Machine-learning estimates, not calculations

| Formula | Method | Remark | Result |
|---|---|---|---|
| film of tetragonal ZrS(001) on β-W(100) | surrogate r²SCAN+rVV10 | - | work of separation per unit area 3.3 J m⁻² |
| film of CaCu5-type YCo5(10-10) on tetragonal GeO2(100) | surrogate r²SCAN+rVV10 | this method failed a lab check: work of separation | work of separation per unit area 2.2 J m⁻² |
| ilmenite-structured ZnTiO3(0001)–TiAl(101) interface | surrogate r²SCAN+rVV10 | this method failed a lab check: a work of adhesion's change between two substrates | interface separation energy 1.8 J m⁻² |
| Sr-terminated orthorhombic perovskite-structured SrSnO3(010)–Nb(110) interface | surrogate r²SCAN+rVV10 | this method failed a lab check: a work of adhesion's change between two substrates | interface separation energy 1.4 J m⁻² |